# Estimates from a network trained on simulations for known or invented materials

Q: What does ML-r2SCAN+rVV10 give for TmGaSe$_3$ [Pnma]?
A: The Young's modulus is 57 GPa.

Task: estimate the ML-DFT-r2SCAN result for Ni$_2$Ge [P4/nmm].
Answer: reflectance (dip in reflectance) 43.3 %